Estimates for ideal, clean interfaces

Q: What does surrogate r2SCAN+rVV10 give for Ni(001) on MoC(10−11) (tungsten carbide structure) (remark: this method has passed no lab check, and failed one on pairs that react)?
A: The ideal work of separation (W_sep) is 4.26 J m⁻².